Estimates, from a fitted model

By comparison, the ML-estimated volume per atom of Cu0.42Ag0.58I is 31 Å³.

By comparison, the ML-estimated C13 of GePd3 is 154 GPa.

By comparison, the ML-estimated static permittivity of SmGaO3 is 15.

By comparison, the ML-estimated thermal conductivity of Sb3TlO5 is 0.0222 W/(cm K).

By comparison, the ML-estimated fundamental gap of NdMgAsO is 2.6 eV.

By comparison, the ML-estimated Young's modulus of Ti0.87Zr0.13B2 is 565 gigapascals.

By comparison, the ML-estimated volume per atom of SbYb6O3H6F4 is 13.8 Å³.

By comparison, the ML-estimated bulk modulus K of Ta0.97Zr0.03 is 182 GPa.

By comparison, the ML-estimated volume per atom of MoH8Bi2Br3O3 is 15.9 Å³.

By comparison, the ML-estimated formation enthalpy of Ca3TeO6 (tricalcium tellurate) is -2.72 eV per atom.

By comparison, the ML-estimated modulus of rigidity of Ti2TmS is 58 GPa.

By comparison, the ML-estimated fundamental gap of Ca0.95Sr0.05CuP is 1.6 eV.

By comparison, the ML-estimated formation enthalpy of KClO2F2 (Pca21, no. 29) is -1.17 eV per atom.

By comparison, the ML-estimated volume per atom of Sr2NaZnB3O8 is 11.3 Å³.

By comparison, the ML-estimated fundamental gap of SrLiF4 is 0.36 eV.

By comparison, the ML-estimated thermal conductivity of CsZnF3 (cesium trifluorozincate) [Pm-3m, no. 221] is 0.0233 W/(cm K).